Surrogate-model predictions

estimated hybrid DFT (HSE06) gives the Ti_Hf-Re_Hf associate in ferroelectric orthorhombic hafnia an E_b for (Re_Hf-Ti_Hf) (q = -2) formed from Re_Hf (q = -1) + Ti_Hf (q = -1) (isolated defects minus complex) of 0.03 eV.

ML-hybrid DFT (HSE06) predicts that Si on C's site next to Sn on C's site in 4H-SiC (P63mc) has an E_b for (Si_C-Sn_C) (q = +1) formed from Si_C (q = 0) + Sn_C (q = +1) (isolated defects minus complex) of 0.38 eV.